# ML estimates for possibly hypothetical materials (not calculations)

With ML-r2SCAN+SOC, we obtain for HfGeO4 (P-421m) an energy separation of the spin-split valence bands of 0.04 meV. Calculations on triclinic C14H15NO6 (P-1) with ML-r2SCAN+SOC yield an energy separation of the spin-split valence bands of 0.00 meV. Calculations on orthorhombic Al4GeSb2Se (Cmm2) with ML-r2SCAN+SOC yield an energy separation of the spin-split valence bands of 0.07 meV. Calculations on monoclinic KCdVTe4 (P21/m) with ML-r2SCAN+SOC yield an energy separation of the spin-split valence bands of 0.00 meV. Calculations on orthorhombic Al6Sn2Te3SeS4 (Pmc21) with ML-r2SCAN+SOC yield an energy separation of the spin-split valence bands of 8.76 meV. Calculations on Y2Ta3Ti3P11O44 (P-1) with ML-r2SCAN+SOC yield an energy separation of the spin-split valence bands of 0.00 meV. With ML-r2SCAN+SOC, we obtain for orthorhombic tellurium trioxide (Pbcn) an energy separation of the spin-split valence bands of 0.00 meV. With ML-r2SCAN+SOC, we obtain for tetragonal MgBa7Te8 (I-42m) an energy separation of the spin-split valence bands of 0.00 meV. With ML-r2SCAN+SOC, we obtain for Os8H2O4Cl4 (P21/c) an energy separation of the spin-split valence bands of 0.00 meV. Calculations on rhombohedral Cs2LiCu3F12 (R-3) with ML-r2SCAN+SOC yield an energy separation of the spin-split valence bands of 0.00 meV. Calculations on Li2Ca2CeSe5 (C2/m) with ML-r2SCAN+SOC yield an energy separation of the spin-split valence bands of 0.00 meV. Calculations on Y2Cr2Si2Te6S3 (I4/mcm) with ML-r2SCAN+SOC yield an energy separation of the spin-split valence bands of 0.00 meV. With ML-r2SCAN+SOC, we obtain for triclinic N14H16Cl2PtS2 (P-1) an energy separation of the spin-split valence bands of 0.00 meV. With ML-r2SCAN+SOC, we obtain for monoclinic Mg2(SeO3)F2 (P2) an energy separation of the spin-split valence bands of 0.65 meV. Calculations on orthorhombic TcPt2AuClF14 (Ibam) with ML-r2SCAN+SOC yield an energy separation of the spin-split valence bands of 0.00 meV. Calculations on Zn4Cd2Pd2Se3Br14 (Fmm2) with ML-r2SCAN+SOC yield an energy separation of the spin-split valence bands of 0.75 meV. With ML-r2SCAN+SOC, we obtain for monoclinic K3I2Cl (C2/c) an energy separation of the spin-split valence bands of 0.00 meV. Calculations on Ge9H13NO2Se (P21) with ML-r2SCAN+SOC yield an energy separation of the spin-split valence bands of 6.91 meV. With ML-r2SCAN+SOC, we obtain for orthorhombic ZnAsP (Pna21) an energy separation of the spin-split valence bands of 0.02 meV. With ML-r2SCAN+SOC, we obtain for monoclinic Sc3AsPd3Pb3F24 (P21/c) an energy separation of the spin-split valence bands of 0.00 meV. With ML-r2SCAN+SOC, we obtain for NbO2Cl2 (P-1) an energy separation of the spin-split valence bands of 0.00 meV. Calculations on orthorhombic C7H7ISe (Pna21) with ML-r2SCAN+SOC yield an energy separation of the spin-split valence bands of 7.98 meV. Calculations on trigonal Sc3SeF7 (P3m1) with ML-r2SCAN+SOC yield an energy separation of the spin-split valence bands of 0.25 meV. Calculations on orthorhombic Cs16RbNa7P8 (Pmma) with ML-r2SCAN+SOC yield an energy separation of the spin-split valence bands of 0.00 meV.